Estimates, from a fitted model

# ML-estimated static relative permittivity; ML-estimated melting temperature T_m [K]; ML-estimated bulk modulus [GPa]; ML-estimated average volume per atom [Å³ per atom]
NaRePb₂Au₆O₁₅ is 12.9 1051 72 14.4
MgCu₂TeO₆ is 10.2 1501 113 11.0
Sr₀.₉Ba₀.₁TiO₃ is 435 2161 165 12.0
Ca4ErAl3O10 is 11.8 2004 122 13.0
BaCu₂(BO₃)₂ is 7.5 1426 55 12.8
In₂FeO₄ is 11.6 1983 164 12.6
Co₀.₉Ni₀.₁MnO₂ is 16.0 1757 156 10.4
Ti₀.₁Sn₀.₉PbO₃ is 82 1427 116 13.8
TbBiO₃ is 29.3 1698 91 15.3
SrSbBrO₂ is 11.8 1193 43.8 20
SrEuAlO₄ is 15.9 2006 142 12.8
ZnNbNO₂ is 28.1 1601 188 11.2
YbYO₃ is 18.8 2654 153 13.9
Rb₀.₉₇K₀.₀₃I is 4.85 891 11.3 49
ZrPt2O6 is 14.6 1891 245 11.2
Nb₂CoPb₃O₉ is 62 1536 115 13.3
Ba₂AlO₃Cl is 12.6 1745 69 18.8
FeO7Si2Sr2 (space group P-421m) is 8.7 1747 101 14.1
Si₃Bi₂O₉ is 9.0 1330 56 13.8
PF₃O is 3.33 300 11.1 14.7
NaGdP₄O₁₂ is 6.7 1215 67 12.7
Co2S3 is 14.5 1317 104 14.8
PbLa₀.₁₈Nb₀.₈₂O₃ is 103 1397 92 14.3
Sr3Ta2NiO9 is 24.1 2392 160 12.6
CrSnAsO₆ (space group P4₂nm) is 12.3 1710 196 10.4
LuTaP₂O₉ is 10.2 1605 74 13.6
K₀.₀₅Ba₁.₈₇Ce₀.₀₄MgNd₀.₀₄Ge₂O₇ is 8.8 1750 83 16.2
Rb₂SbPO₆ is 7.5 1299 45.3 16.0
Ba0.025Hf0.25Zr0.25Sn0.25Ti0.225O2 is 30.5 2003 170 11.8
MnCrWO6 is 18.4 1844 187 10.6
HfNb₂NiO₈ is 22.6 1920 183 11.3
PbSn₀.₆Ti₀.₄O₃ is 690 1498 109 13.3